Estimates, from a fitted model

# ML-estimated forbidden gap [eV]; ML-estimated thermal expansion coefficient α [×10⁻⁶ K⁻¹]; ML-estimated enthalpy of formation [eV atom⁻¹]
La3WCl1.8Br1.2O6 is 3.73 13.1 -3.09
Sr3Cu2(IO2)2 is 1.73 17.2 -2.07
CdBr1.9Cl0.1 is 4.62 26.8 -1.11
Ga0.67S1.9Se0.1 is 2.61 13.6 -0.60
RbB3P2S10 is 3.45 21.2 -0.60
Lu2CdO4 is 4.03 7.4 -3.15
ReS1.25Se0.75 is 1.48 7.8 -0.59
Ba2ZrTe4 is 0.47 15.9 -1.59
La0.2Y0.8CrO3 is 3.03 8.8 -3.19
LiSbTe1.7Se0.3 is 0.33 23.9 -0.53
Mg0.1Ba0.9O is 4.18 16.0 -2.87
ZnSnS3 is 2.28 11.3 -0.68
CsSc0.6Cr1.4O6 is 2.35 17.0 -2.23
Fe1.93Ni0.07O3 is 2.13 9.6 -1.69
Ca2BN2I is 3.96 12.7 -1.47
Cs3Sr2H7 (space group I4/mmm) is 4.46 23.1 -0.44